At the ML model of a dielectric-dependent hybrid with spin–orbit coupling level, the BaHfxTi1−xO3 (x = 0.5)/strontium stannate heterojunction, pseudomorphic on LaInO3(001) (remark: this method failed a lab check) shows a valence band offset (first layer relative to the second layer) of 0.52 eV.

According to an ML model of a dielectric-dependent hybrid with spin–orbit coupling, the β-(AlxGa1−x)2O3 (x = 0.125)/β-Al0.75In0.5Ga0.75O3 heterojunction, pseudomorphic on β-Al0.5Ga1.5O3(−201) (remark: this method failed a lab check) has a valence band offset (first layer relative to the second layer) of -0.36 eV.

According to an ML model of a dielectric-dependent hybrid with spin–orbit coupling, the β-Al0.5In0.25Ga1.25O3/β-AlInxGa1−xO3 (x = 0.5) heterojunction, pseudomorphic on β-Al0.5Ga1.5O3(001) (remark: this method failed a lab check) has a valence band offset (first layer relative to the second layer) of 0.00 eV.

At the ML model of a dielectric-dependent hybrid with spin–orbit coupling level, the β-Ga2O3/β-(AlxIn1−x)2O3 (x = 0.75) heterojunction, pseudomorphic on β-Al1.25Ga0.75O3(010) (remark: this method failed a lab check) shows a valence band offset (first layer relative to the second layer) of 0.20 eV.

At the ML model of a dielectric-dependent hybrid with spin–orbit coupling level, Sr0.5Pb0.5Zr0.75Ti0.25O3/Ba0.5Ca0.5Hf0.25Sn0.75O3 on La0.5Y0.5AlO3(001) (remark: this method failed a lab check) shows a valence band offset (first layer relative to the second layer) of 1.84 eV.

According to an ML model of a dielectric-dependent hybrid with spin–orbit coupling, the β-(AlxGa1−x)2O3 (x = 0.25)/β-AlInxGa1−xO3 (x = 0.5) heterojunction, pseudomorphic on β-Ga2O3(001) (remark: this method failed a lab check) has a valence band offset (first layer relative to the second layer) of -0.03 eV.

At the ML model of a dielectric-dependent hybrid with spin–orbit coupling level, β-AlInO3/β-Al0.5In0.5GaO3 on β-In2O3(010) (remark: this method failed a lab check) shows a valence band offset (first layer relative to the second layer) of -0.17 eV.

At the ML model of a dielectric-dependent hybrid with spin–orbit coupling level, the SrHfxSn1−xO3 (x = 0.25)/BiGaO3 heterojunction, pseudomorphic on SrTiO3(001) (remark: this method failed a lab check) shows a valence band offset (first layer relative to the second layer) of -1.60 eV.

According to an ML model of a dielectric-dependent hybrid with spin–orbit coupling, PbHf0.75Ge0.25O3/BaTiO3 on LaAl0.75Y0.25O3(001) (remark: this method failed a lab check) has a valence band offset (first layer relative to the second layer) of 0.66 eV.

According to an ML model of a dielectric-dependent hybrid with spin–orbit coupling, β-Ga2O3/β-Al1.5In0.5O3 on β-Al1.25Ga0.75O3(001) (remark: this method failed a lab check) has a valence band offset (first layer relative to the second layer) of 0.16 eV.

At the ML model of a dielectric-dependent hybrid with spin–orbit coupling level, KTa0.5Nb0.5O3/PbZrO3 on Sr0.5Pb0.5Zr0.75Sn0.25O3(001) (remark: this method failed a lab check) shows a valence band offset (first layer relative to the second layer) of -0.58 eV.

According to an ML model of a dielectric-dependent hybrid with spin–orbit coupling, the β-(InxGa1−x)2O3 (x = 0.125)/β-(AlxGa1−x)2O3 (x = 0.625) heterojunction, pseudomorphic on β-AlIn0.25Ga0.75O3(001) (remark: this method failed a lab check) has a valence band offset (first layer relative to the second layer) of 0.22 eV.

At the ML model of a dielectric-dependent hybrid with spin–orbit coupling level, the SrxPb1−xSnO3 (x = 0.5)/BaxPb1−xTiO3 (x = 0.5) heterojunction, pseudomorphic on LaAl0.25Sc0.75O3(001) (remark: this method failed a lab check) shows a valence band offset (first layer relative to the second layer) of -0.33 eV.

According to an ML model of a dielectric-dependent hybrid with spin–orbit coupling, the β-(AlxGa1−x)2O3 (x = 0.375)/β-Al0.5In0.25Ga1.25O3 heterojunction, pseudomorphic on β-In0.25Ga1.75O3(−201) (remark: this method failed a lab check) has a valence band offset (first layer relative to the second layer) of -0.18 eV.

According to an ML model of a dielectric-dependent hybrid with spin–orbit coupling, the LaScxY1−xO3 (x = 0.75)/lanthanum scandate heterojunction, pseudomorphic on LaSc0.5In0.5O3(001) (remark: this method failed a lab check) has a valence band offset (first layer relative to the second layer) of -0.01 eV.

According to an ML model of a dielectric-dependent hybrid with spin–orbit coupling, the KTaxSb1−xO3 (x = 0.75)/sodium antimonate heterojunction, pseudomorphic on K0.5Ag0.5Nb0.75Sb0.25O3(001) (remark: this method failed a lab check) has a valence band offset (first layer relative to the second layer) of 0.20 eV.

According to an ML model of a dielectric-dependent hybrid with spin–orbit coupling, the barium titanate/SrTixGe1−xO3 (x = 0.75) heterojunction, pseudomorphic on SrTiO3(001) (remark: this method failed a lab check) has a valence band offset (first layer relative to the second layer) of 0.19 eV.

According to an ML model of a dielectric-dependent hybrid with spin–orbit coupling, the β-Al0.25In0.25Ga1.5O3/β-Al1.5In0.25Ga0.25O3 heterojunction, pseudomorphic on β-AlGaO3(010) (remark: this method failed a lab check) has a valence band offset (first layer relative to the second layer) of 0.25 eV.

At the ML model of a dielectric-dependent hybrid with spin–orbit coupling level, the LaxY1−xAlO3 (x = 0.5)/LaGaxIn1−xO3 (x = 0.75) heterojunction, pseudomorphic on LaLuO3(001) (remark: this method failed a lab check) shows a valence band offset (first layer relative to the second layer) of -0.03 eV.

According to an ML model of a dielectric-dependent hybrid with spin–orbit coupling, β-AlGaO3/β-Al0.5In0.25Ga1.25O3 on β-In0.5Ga1.5O3(−201) (remark: this method failed a lab check) has a valence band offset (first layer relative to the second layer) of -0.22 eV.

According to an ML model of a dielectric-dependent hybrid with spin–orbit coupling, NaTa0.5Sb0.5O3/NaSbO3 on K0.5Na0.5Ta0.25Nb0.75O3(001) (remark: this method failed a lab check) has a valence band offset (first layer relative to the second layer) of 0.10 eV.

At the ML model of a dielectric-dependent hybrid with spin–orbit coupling level, the β-Al0.25In0.25Ga1.5O3/β-(AlxGa1−x)2O3 (x = 0.25) heterojunction, pseudomorphic on β-AlGaO3(−201) (remark: this method failed a lab check) shows a valence band offset (first layer relative to the second layer) of 0.22 eV.

According to an ML model of a dielectric-dependent hybrid with spin–orbit coupling, the β-Al0.5In0.25Ga1.25O3/β-(AlxGa1−x)2O3 (x = 0.375) heterojunction, pseudomorphic on β-Al1.25In0.5Y0.25O3(−201) (remark: this method failed a lab check) has a valence band offset (first layer relative to the second layer) of 0.22 eV.

According to an ML model of a dielectric-dependent hybrid with spin–orbit coupling, the β-Al1.5In0.25Ga0.25O3/β-Al0.5In0.25Ga1.25O3 heterojunction, pseudomorphic on β-Ga2O3(010) (remark: this method failed a lab check) has a valence band offset (first layer relative to the second layer) of -0.29 eV.

At the ML model of a dielectric-dependent hybrid with spin–orbit coupling level, the strontium stannate/sodium tantalate heterojunction, pseudomorphic on KNb0.5Sb0.5O3(001) (remark: this method failed a lab check) shows a valence band offset (first layer relative to the second layer) of -0.45 eV.

According to an ML model of a dielectric-dependent hybrid with spin–orbit coupling, the NaxAg1−xTaO3 (x = 0.5)/PbTiSe3 heterojunction, pseudomorphic on LSAT(001) (remark: this method failed a lab check) has a valence band offset (first layer relative to the second layer) of -0.52 eV.

According to an ML model of a dielectric-dependent hybrid with spin–orbit coupling, the KNbxSb1−xO3 (x = 0.5)/Ba0.5Sr0.5Sn0.5Ti0.5O3 heterojunction, pseudomorphic on SrTiO3(001) (remark: this method failed a lab check) has a valence band offset (first layer relative to the second layer) of -0.28 eV.

At the ML model of a dielectric-dependent hybrid with spin–orbit coupling level, the PbSnxTi1−xO3 (x = 0.5)/sodium tantalate heterojunction, pseudomorphic on AgNbO3(001) (remark: this method failed a lab check) shows a valence band offset (first layer relative to the second layer) of 1.04 eV.

At the ML model of a dielectric-dependent hybrid with spin–orbit coupling level, the bismuth indate/strontium germanate heterojunction, pseudomorphic on SrZr0.75Sn0.25O3(001) (remark: this method failed a lab check) shows a valence band offset (first layer relative to the second layer) of 0.46 eV.

At the ML model of a dielectric-dependent hybrid with spin–orbit coupling level, β-Al0.75Ga1.25O3/β-Al0.5In0.25Ga1.25O3 on β-Ga2O3(−201) (remark: this method failed a lab check) shows a valence band offset (first layer relative to the second layer) of -0.26 eV.

According to an ML model of a dielectric-dependent hybrid with spin–orbit coupling, the BaxSr1−xTiO3 (x = 0.5)/KxAg1−xSbO3 (x = 0.5) heterojunction, pseudomorphic on KTaO3(001) (remark: this method failed a lab check) has a valence band offset (first layer relative to the second layer) of -0.18 eV.

According to an ML model of a dielectric-dependent hybrid with spin–orbit coupling, the KNbxSb1−xO3 (x = 0.5)/BaxSr1−xHfO3 (x = 0.5) heterojunction, pseudomorphic on Ba0.5Pb0.5SnO3(001) (remark: this method failed a lab check) has a valence band offset (first layer relative to the second layer) of 0.21 eV.